Estimates, from a fitted model

For each compound: ML-estimated bulk modulus K [GPa]; ML-estimated highest optical phonon frequency [cm⁻¹]; ML-estimated formation enthalpy per atom [eV/atom]
Ba3 Fe9 P7 83 380 -0.71
Mn7FeCu2SiS15 72 480 -0.77
Hg2 O4 Ti1 81 800 -1.66
OsCo2 284 250 0.09
Eu0.45La0.55FeAs2 74 260 -0.89
Ce1 N2 Na2 O8 35.3 1300 -1.59
As0.4Sb1.6Te3 (No. 12) 34.4 180 -0.10
La2 Mg1 S4 (No. 82) 66 350 -2.24
Dy1 Pd3 Sn1 121 220 -0.87
Bi1.52Sb0.48Te3 37.4 150 -0.15
Mn1.88Cl2.12 24.5 280 -1.10
Ni0.9S0.1 183 330 -0.12
Br2 Co1 O6 23.9 930 -0.27
Ta2 Ti3 128 260 -0.02
Bi4 Se12 Sn3 39.4 200 -0.37
C1 Sb1 Ti2 148 600 -0.82
H3 Li1 11.8 1900 -0.18
NdMnAsO0.89F0.11 75 420 -2.06
LaMnAsO0.95F0.05 71 410 -2.13
Ti3Si0.22Ge0.78C2 181 680 -0.90
Mo2 O6 Sr1 (No. 63) 85 850 -2.41
Ce2 S4 Zn1 66 330 -2.04
Br2 Mg1 O6 21.3 900 -0.62
Sr2LaTaN4 91 820 -1.36
Cl3 In1 13.4 310 -1.40
Ge4 Mg3 Na2 O12 86 890 -2.37
Fe2 Te1 62 260 -0.09
Tm0.8P0.2 64 250 -0.70
C1 Rh2 Si2 Y1 177 770 -0.76
CeCoAs 87 260 -0.99
As2 Ca1 Ga2 O7 57 900 -2.11